Machine-learning estimates, not calculations

ML-r2SCAN+rVV10 predicts that the cubic CoSi (110)/tetragonal AcOCl (001) interface (remark: this method failed a lab check: work of separation) has a work of separation of 0.36 J/m².